About these data: all values are estimated by a machine-learned model of the named method and are neither calculated nor measured. Some random noise has been added.

This section concerns an interface between Rh2Sn (relaxed from COD 1522864) and Ge(001) containing the Cu interstitial (remark: an idealized interface), whose energy of segregation (dopant at the optimal interface site minus dopant in the semiconductor) in ML-predicted r2SCAN is -1.4 eV.
Note on the Mn_i defect in the first coordination shell of a single P atom replacing Ge in germanium: pair binding energy (neutral charge states, negative if unbound) with ML-predicted HSE06 is 0.50 eV.
The value we adopt for the ML-predicted r2SCAN+rVV10 impurity-modified work of separation of a film of Rh(111) on LiNbO3(11-20) (lithium niobate structure) with 10.6 atoms/nm² of O at the interface (remark: this method failed a lab check: a work of adhesion's change between two substrates) is about 0.5 J/m2.
According to ML-predicted r2SCAN, the minimum segregation energy (interface minus semiconductor interior, at the most favourable site) for the TiAl3/Si(001) heterointerface hosting the Al_i defect (remark: an idealized interface) equals about -1.3 eV.
This section concerns a layer of NiAl(110) on a substrate of molybdenum disilicide-type MoSi2(001) with a sheet density of 3.3e14 S atoms per cm² sandwiched between them (remark: this method has passed no lab check, and failed one on pairs that react), whose work of separation after relaxation in ML-predicted r2SCAN+rVV10 is 1.40 J/m².
Property: bulk-to-interface transfer energy (dopant energy at the best interface site minus that in the semiconductor); system: an interstitial Cl atom at the buried interface of Pt3Sn-covered Ge(001) (remark: an idealized interface); ML-predicted r2SCAN value: -2.5 eV.
